AuMo₂Ti₃ in P4/mmm, #123
functional: ML-r2SCAN
absorptive part of the interband relative permittivity at 0.75 eV: 64

Si₃NiIrPdO in P2/m, #10
functional: ML-r2SCAN
absorptive part of the interband relative permittivity at 0.75 eV: 23.3

CuCoMg₄La₂ in Amm2, #38
functional: ML-r2SCAN
absorptive part of the interband relative permittivity at 0.75 eV: 45.1

Ga₆MnHf₂ in C2/m, #12
functional: ML-r2SCAN
absorptive part of the interband relative permittivity at 0.75 eV: 50.4

Ni₄ZnP₂ in P4₂/mnm, #136
functional: ML-r2SCAN
absorptive part of the interband relative permittivity at 0.75 eV: 52

Ir₇Ni₂₈In₁₀La₁₄Sr₂ in R3̄m, #166
functional: ML-r2SCAN
absorptive part of the interband relative permittivity at 0.75 eV: 53

Pd₄Al₃MgLa₂ in Pna2₁, #33
functional: ML-r2SCAN
absorptive part of the interband relative permittivity at 0.75 eV: 57

AuCuY₂As₂ in P3m1, #156
functional: ML-r2SCAN
absorptive part of the interband relative permittivity at 0.75 eV: 5.3

Hg₅Te₄Se in R3m, #160
functional: ML-r²SCAN+rVV10
absorptive part of the interband relative permittivity at 0.75 eV: 4.04

Ga₂Pt₄MgBa in R3̄m, #166
functional: ML-r2SCAN
absorptive part of the interband relative permittivity at 0.75 eV: 43.8

Rh₂Sr₂Sb in C2/c, #15
functional: ML-r2SCAN
absorptive part of the interband relative permittivity at 0.75 eV: 32.2

Co₂₁Ca₈Sr₄As₁₈ in Im3̄m, #229
functional: ML-r2SCAN
absorptive part of the interband relative permittivity at 0.75 eV: 29.2

YAl2Ga2Cu4Ag in P1
functional: ML-r2SCAN
absorptive part of the interband relative permittivity at 0.75 eV: 44.6

Ba3Cu2In7 in Fm-3m
functional: ML-r2SCAN
absorptive part of the interband relative permittivity at 0.75 eV: 53

ReHoB₄ in Pbam, #55
functional: ML-r2SCAN
absorptive part of the interband relative permittivity at 0.75 eV: 25.0

Ag₄SrAs₂ in R3̄m, #166
functional: ML-r2SCAN
absorptive part of the interband relative permittivity at 0.75 eV: 4.42

Ni₂RhW in P4/mmm, #123
functional: ML-r2SCAN
absorptive part of the interband relative permittivity at 0.75 eV: 57

ZnFe₂Nb in Fm3̄m, #225
functional: ML-r2SCAN
absorptive part of the interband relative permittivity at 0.75 eV: 50.1

Pd₄AuNi₅ in P4/mmm, #123
functional: ML-r2SCAN
absorptive part of the interband relative permittivity at 0.75 eV: 46.6

HfGa2P6 in C2/m
functional: ML-r2SCAN
absorptive part of the interband relative permittivity at 0.75 eV: 2.67

SrFe2In in Pmmn
functional: ML-r2SCAN
absorptive part of the interband relative permittivity at 0.75 eV: 28.9

Au₂YP₄ in Fddd, #70
functional: ML-r2SCAN
absorptive part of the interband relative permittivity at 0.75 eV: 4.56

MoZn₈Ti₂Na in F4̄3m, #216
functional: ML-r2SCAN
absorptive part of the interband relative permittivity at 0.75 eV: 39.2

SnAu₅Cu in P4/mmm, #123
functional: ML-r2SCAN
absorptive part of the interband relative permittivity at 0.75 eV: 48.8